Ca₃Cu₁₀MgO₂₀Sr in No. 8 was studied in ML-r2SCAN+U, where its bulk elastic modulus equals 100 GPa.